* monoclinic KSiAsTe (P2_1/c, #14), V(Si) defect: ML-HSE06 (remark: further charges may be stable) transition level ε(1−/0) measured from the VBM 1.1 eV
* tetragonal SrLi2S2 (I4_1/amd, #141), Li(i) defect: ML-HSE06 (remark: further charges may be stable) transition level ε(1−/0) measured from the VBM 4.1 eV
* AgAlP2Se6 (I-42m), As on Se's site: ML-HSE06 (remark: further charges may be stable) transition level ε(1−/0) measured from the VBM 1.1 eV
* tetragonal AgCd2AlTe4 (I-42m, #121), Sb(Te) defect: ML-HSE06 (remark: further charges may be stable) transition level ε(1−/0) measured from the VBM 0.6 eV
* BaAl2Bi2O7 (R32), O vacancy: ML-r2SCAN with HSE06 band edges (remark: further charges may be stable) transition level ε(1−/0) measured from the VBM 4.3 eV
* Cs2Ba2PuO6 (C2/m), K on Ba's site: ML-r2SCAN with HSE06 band edges (remark: further charges may be stable) transition level ε(1−/0) measured from the VBM 1.0 eV
* monoclinic LuY3O6 (C2, #5), Ni(Lu) defect: ML-HSE06 (remark: further charges may be stable) transition level ε(1−/0) measured from the VBM 1.3 eV
* monoclinic RhP2 (P2_1/c, #14), Si(P) defect: ML-HSE06 (remark: further charges may be stable) transition level ε(1−/0) measured from the VBM 0.0 eV
* orthorhombic Cu3NbSe2S2 (Cmm2, #35), O(S) defect: ML-HSE06 (remark: further charges may be stable) transition level ε(1−/0) measured from the VBM 2.4 eV
* double perovskite Ba2InSbO6, C(Sb) defect: ML-HSE06 (remark: further charges may be stable) transition level ε(1−/0) measured from the VBM 1.3 eV
* gittinsite (CaZrSi2O7), Ni(Ca) defect: ML-DD-RSH-CAM (remark: further charges may be stable) transition level ε(1−/0) measured from the VBM 6.2 eV
* AuSeO3 (P-1), Br on O's site: ML-DD-RSH-CAM (remark: further charges may be stable) transition level ε(1−/0) measured from the VBM 2.7 eV